README: all listed values are machine-learned estimates of what the stated method would give and should not be cited as calculations or measurements. Some random noise has been added.

For the relaxed separation work of Ag(111) on CuAl2-type Ni2B(112) with 0.32 ML of F between them (remark: this method has passed no lab check, and failed one on pairs that react), surrogate r2SCAN+rVV10 yields about 1.6 J/m².
Surrogate r2SCAN+rVV10 impurity-modified work of separation for the interface between CuAu(101) and MoB(112) (α-MoB structure) containing F at 13.0 atoms per nm² (remark: this method has passed no lab check, and failed one on pairs that react): 0.64 J/m².
Estimated interfacial work of separation for B-ended VB2(0001) (aluminium diboride structure) covered first with N at a dose of 7.4e14 cm^-2 and then with Ir(111) (remark: not checked against measurements) (surrogate r2SCAN): 1.1 J/m².
For reference, the surrogate r2SCAN interfacial work of separation (both surfaces relaxed, impurity retained by the one that binds it more strongly) for Sb(0001) on fluorite-type SrF2(111) with 3/4 ML of P between them (remark: not checked against measurements) is 0.0 J/m2.
The value we adopt for the surrogate r2SCAN interfacial work of separation (both surfaces relaxed, impurity retained by the one that binds it more strongly) of RuAl(110) bonded to W-ended tungsten carbide-type WC(0001) with a sheet density of 4.1e14 N atoms per cm² in between (remark: not checked against measurements) is 3.74 J/m2.
Surrogate r2SCAN+rVV10 relaxed work of adhesion for Sb(0001) in contact with Pd2Si(11-21) (Fe2P structure) across an interface containing O at 0.57 monolayer coverage (remark: this method has passed no lab check, and failed one on pairs that react): 1.0 J/m².
With exchange and correlation described by surrogate r2SCAN+rVV10, the work of separation (relaxed separated slabs minus the joined interface, per unit area, with the impurity on its preferred side) for an interface holding 10.4 atoms of C per square nanometre between Au(001) and Fe2P-type Pd2Si(11-21) (remark: this method has passed no lab check, and failed one on pairs that react) is 1.3 J/m2.
With the surrogate r2SCAN+rVV10 functional, the relaxed work of separation for an overlayer of Mo(110) on Ga2O3(100) (β-gallia structure) with 8.5e14 atoms/cm² of H at the buried interface (remark: this method failed a lab check: a work of adhesion's change between two substrates) works out to 0.7 J/m2.
Next is the Cr(110)/LiTaO3(10-10) (lithium niobate structure) interface after the addition of an amount of O equivalent to 0.38 ML (remark: not checked against measurements), where surrogate r2SCAN puts the interfacial work of separation at 0.9 J/m².
The surrogate r2SCAN functional places the work of separation (relaxed separated slabs minus the joined interface, per unit area, with the impurity on its preferred side) for Tl(0001) deposited over Ti at a dose of 1.2e15 cm^-2 on ζ-Fe2N-type W2C(101) (remark: not checked against measurements) at 1.9 J/m².
Based on surrogate r2SCAN+rVV10, the impurity-modified work of separation for the Ag(111)/OsO2(101) (rutile structure) junction incorporating B at a dose of 1.0e15 cm^-2 (remark: this method has passed no lab check, and failed one on pairs that react) is estimated at 1.1 J/m².
The surrogate r2SCAN number for the relaxed work of separation (cost per unit area of detaching the film, with the impurity on the more favourable face) of Ru(0001) deposited over O at 0.87 monolayer coverage on Zr-ended orthorhombic perovskite-type CaZrO3(010) (remark: not checked against measurements) is 0.4 J/m2.
With the surrogate r2SCAN functional, the relaxed work of adhesion for the Ir(111)/PtCoO2(11-20) (delafossite structure) boundary decorated with N at 4.3 atoms per nm² (remark: not checked against measurements) works out to about 1.30 J/m2.
The predicted relaxed adhesion energy (work per area to split the interface, minimized over which surface keeps the impurity) for the interface between Bi(0001) and V-ended aluminium diboride-type VB2(0001) containing 5.7 atoms/nm² of Mn (remark: this method has passed no lab check, and failed one on pairs that react), using surrogate r2SCAN+rVV10, is 1.9 J/m2.
